# Neural-network predictions for possibly hypothetical materials (not simulated directly)

PdAg2As6 (palladium silver arsenide) (space group P21/c) by ML-r2SCAN+rVV10 => heat of formation 0.0 eV/atom
Ce4Si3 (cerium silicide) (space group I-43d) by ML-r2SCAN => heat of formation -0.7 eV/atom